Estimates for ideal, clean interfaces

ML-estimated r2SCAN+rVV10 gives the orthorhombic NiSi(001)/hexagonal NiSb(0001) interface a W_sep of 3.3 J m-2. ML-estimated r2SCAN+rVV10 predicts that the TiSi2-type RuAl2(001)/rhombohedral CaGa2As2(10-14) interface has a W_sep of 1.4 J m-2. ML-estimated r2SCAN+rVV10 gives Pm-3m ScRh3(110) on F-43m SiC(110) (remark: this method failed a lab check: work of separation) a W_sep of 3.8 J m-2. ML-estimated r2SCAN+rVV10 predicts that the tetragonal FePt(101)/rutile RuO2(110) interface has a W_sep of 1.7 J m-2. ML-estimated r2SCAN+rVV10 predicts that the fcc Ag(100)/tetragonal CuInS2(110) interface (remark: this method failed a lab check: work of separation) has a W_sep of 1.1 J m-2. ML-estimated r2SCAN+rVV10 predicts that the tetragonal TiH2(112)/cubic NbC(100) interface has a W_sep of 2.2 J m-2. ML-estimated r2SCAN+rVV10 gives the fcc Ag(110)/β-Ba2TiO4(001) interface (remark: this method failed a lab check: work of separation) a W_sep of 0.7 J m-2. ML-estimated r2SCAN+rVV10 predicts that the A15 Nb3Te(111)/α-Li3N(11-20) interface (remark: this method failed a lab check: work of separation) has a W_sep of 2.8 J m-2.